Estimates, from a fitted model

Columns: ML-estimated energy of formation [eV atom⁻¹]; ML-estimated Young's modulus [GPa]; ML-estimated volume per atom [Å³ per atom]; ML-estimated thermal conductivity [W/m·K]; ML-estimated highest phonon frequency [cm⁻¹]
Eu3Tm2Ge3S12: -1.59 63 23.4 1.3 405
CdN6: 0.57 31.8 14.41 2.6 2170
copper(II) iodide: -0.23 22.9 32.1 1.5 184
In2Os: 0.01 178 19.15 7.6 218
CuGeS: -0.26 90 17.61 1.6 343
O9Pr2Ru2Ti: -2.60 184 12.31 2.1 767
zinc monoiodide: -0.62 24.1 32.8 2.6 237
Au3Co3La2Sr3: -0.35 43.0 26.0 3.1 199